Machine-learning estimates, not calculations

Pnma Sb2Se3(100) on I-42d CuInSe2(110) / estimated r2SCAN+rVV10 / work of separation 0.32 J/m²
B2 HoMg(110)/cubic LaPt₂(110) / estimated r2SCAN+rVV10 / work of separation 2.97 J/m²
rhombohedral LiPb(10-11)/rhombohedral RbDyO₂(0001) / estimated r2SCAN+rVV10 (remark: this method failed a lab check: work of separation) / work of separation 0.38 J/m²
hexagonal SrPd₅(0001)/hexagonal magnesium(0001) / estimated r2SCAN+rVV10 / work of separation 3.83 J/m²
CuZn(110) in contact with monazite-type lanthanum phosphate (001) / estimated r2SCAN+rVV10 (remark: this method failed a lab check: a work of adhesion's change between two substrates) / work of separation 0.63 J/m²
hexagonal vanadium phosphide (10-10)/anti-ThCr2Si2-type La₂BiO₂(103) / estimated r2SCAN+rVV10 / work of separation 1.01 J/m²
F-43m NiMnSb(111) on P-6m2 LiPd(10-11) / estimated r2SCAN+rVV10 / work of separation 2.67 J/m²
cubic barium stannate (100)/tetragonal silver gallium selenide (101) / estimated r2SCAN+rVV10 / work of separation 0.65 J/m²